Estimated by a model fitted to DFT

Nb3Al2C (110) [P4132] grown on RbYS2 (0001) [R-3m]; ML-r2SCAN+rVV10 (remark: this method failed a lab check: work of separation); ideal work of separation: 0.38 J/m2
HfRu (100) [Pm-3m] grown on Cu2CdGeTe4 (001) [I-42m]; ML-r2SCAN+rVV10 (remark: this method failed a lab check: work of separation); ideal work of separation: 2.82 J/m2
Be (0001) [P63/mmc] grown on InP (110) [F-43m]; ML-r2SCAN+rVV10 (remark: this method failed a lab check: work of separation); ideal work of separation: 1.24 J/m2
Ca(001) on RhSi(110) (FeSi structure); ML-r2SCAN+rVV10 (remark: this method has passed no lab check, and failed one on pairs that react); ideal work of separation: 2.34 J/m2
PdTe2 (0001) [P-3m1] grown on Ni3N (11-21) [P6322]; ML-r2SCAN+rVV10; ideal work of separation: 1.95 J/m2
P6422 TaSi2(0001) on Pm-3m MgAu(110); ML-r2SCAN+rVV10; ideal work of separation: 2.36 J/m2
NbRh3 (100) [Pm-3m] grown on Pt2Si (112) [I4/mmm]; ML-r2SCAN+rVV10; ideal work of separation: 4.37 J/m2
F-43m CdSe(110) on Fm-3m PbS(100); ML-r2SCAN+rVV10; ideal work of separation: 0.53 J/m2